Q: What does ML-r2SCAN give for the interchange of one Te atom and one Se atom in Sn2SeTe (No. 115) (charge: 0)?
A: The formation energy of a close antisite pair is -0.1 eV.